ML-r2SCAN+rVV10 predicts that monoclinic Sr2N2S [C2/m] has an electron band mass of 1.0 m_e.

ML-r2SCAN with HSE06 band edges gives AuCu3 on N-terminated diamond(001) (remark: this method failed a lab check) an electron Schottky barrier of 3.3 eV.

ML-r2SCAN meta-GGA gives tetragonal Pt2SnSb (platinum tin antimonide) [P4mm] an elastic shear modulus of 35 GPa.

ML-r2SCAN meta-GGA gives amorphous Al2O3–SiO2–Y2O3 (30.1 mol% Al2O3, 49.6 mol% SiO2, 20.3 mol% Y2O3) (remark: a learned potential made the glass) a predicted band gap E_g including band-tail states of 4.5 eV.

ML-r2SCAN with HSE06 band edges predicts that CdSe(10-10) with a LaB6 overlayer (remark: this method failed a lab check) has an electron Schottky barrier of -0.2 eV.

ML-r2SCAN meta-GGA predicts that GaSb(001) with a RuO2 overlayer has an areal energy density of the interface of -2.1 J m⁻².

ML-r2SCAN meta-GGA predicts that the gallium–technetium anti-site defect pair in rhombohedral Y2Tc3Ga intermetallic [R-3m] (charge: 0) has a formation energy of a close antisite pair of 0.6 eV.

ML-r2SCAN meta-GGA predicts that triclinic Ca3(AsO4)2 [P-1] has an electron band mass of 0.5 m_e.